These calculated values have been blurred a little, so none is exact.

Q: What is the approximate r2SCAN+rVV10 with HSE06 band edges conduction offset (film less substrate) for Fm-3m SrS(100) on Ima2 Ba2In2O5(100)? A: -1.04 eV.
At the approximate HSE06 level, the metastable transition level below conduction band (-1/-2) for a Sc-on-Hf substitution paired with an Al-on-Zr substitution (Sc_Hf–Al_Zr) in HZO (Pc, #7, an ordered alloy) (remark: Al_Zr–Sc_Hf can rearrange into a lower defect) is about 3.9 eV.
Within approximate r2SCAN+rVV10 with HSE06 band edges, the valence offset (film less substrate) for chalcopyrite-type zinc tin antimonide (100)/rhombohedral copper aluminum oxide (01-12) comes to 0.88 eV.
Applied to a vacancy of B next to interstitial H in h-BN (P63/mmc), approximate PBE0 gives the transition level above valence band (0/-1) as 2.14 eV.
For the energy relative to the main interface site (in place of Ge, in the first atomic layer of Si0.5Ge0.5) of sulfur occupying Ge or Si lattice sites at the interface of Si0.5Ge0.5 on (110)-oriented silicon (1.19×10¹⁴ per cm²) (remark: the alloy is an ordered stand-in), approximate r²SCAN yields 0.0 eV.
As for a Ti2AlC contact on 4H-SiC(0001) (remark: this method failed its lab check), the electron barrier with approximate r2SCAN with HSE06 band edges comes out at about 0.85 eV.
In this work, the migration barrier (in all three dimensions) for interstitial Co (Co_i) diffusion in aluminum arsenide (F-43m, #216, zinc-blende, singly positive, unpaired electrons: 2) at the approximate r²SCAN level is about 0.82 eV.
Property: hole barrier; system: PdSn3 on SiGe(110) (remark: this method failed its lab check); approximate r2SCAN with HSE06 band edges value: about 0.28 eV.
